Estimates for ideal, clean interfaces

MoTe2(0001) (P63/mmc)/PbSb2O6(11-20) (P-31m) by surrogate r²SCAN+rVV10 -> work of separation 0.32 J m-2
Ca(001)–YAlO3(001) interface by surrogate r²SCAN+rVV10 (remark: this method failed a lab check: a work of adhesion's change between two substrates) -> work of separation 1.18 J m-2
Nd2O3(0001) (P-3m1)/KCuO2(010) (Cmcm) by surrogate r²SCAN+rVV10 -> work of separation 0.58 J m-2
Ba2CaWO6(112) (I4/m)/AgBr(100) (Fm-3m) by surrogate r²SCAN+rVV10 -> work of separation 0.76 J m-2
YGe(010) (Cmcm)/La10Si8O3(10-10) (P6/mmm) by surrogate r²SCAN+rVV10 -> work of separation 1.82 J m-2
Cmcm FeAl6(111) on P63/mmc Os(0001) by surrogate r²SCAN+rVV10 -> work of separation 4.45 J m-2
YbHg(110) (Pm-3m)/VTc(111) (Pm-3m) by surrogate r²SCAN+rVV10 -> work of separation 2.79 J m-2
Fm-3m InTe(111) on I4/mmm NbPd3(112) by surrogate r²SCAN+rVV10 -> work of separation 2.13 J m-2
I41/amd WB(001) on P63mc AlN(10-10) by surrogate r²SCAN+rVV10 (remark: this method failed a lab check: work of separation) -> work of separation 2.3 J m-2
Mo3Ge(111) (Pm-3n)/DyH2(111) (Fm-3m) by surrogate r²SCAN+rVV10 -> work of separation 2.74 J m-2
AuSn(0001) (P63/mmc)/CdS(0001)B (P63mc) by surrogate r²SCAN+rVV10 (remark: this method failed a lab check: work of separation) -> work of separation 1.19 J m-2
NbPd3(112) (I4/mmm)/AlInN2(010) (Pmc21) [wurtzite (10-10)] by surrogate r²SCAN+rVV10 (remark: this method failed a lab check: work of separation) -> work of separation 3.41 J m-2
Be(0001) on SrO(110) (rock salt structure) by surrogate r²SCAN+rVV10 (remark: this method failed a lab check: a work of adhesion's change between two substrates) -> work of separation 1.65 J m-2
Dy(0001) (P63/mmc)/PtSn2(110) (Fm-3m) by surrogate r²SCAN+rVV10 -> work of separation 2.62 J m-2
RuO2(100) (P42/mnm)/TiAl3(112) (I4/mmm) by surrogate r²SCAN+rVV10 -> work of separation 4.43 J m-2
AgLaOS(102) (P4/nmm)/NaCl(100) (Fm-3m) by surrogate r²SCAN+rVV10 -> work of separation 0.69 J m-2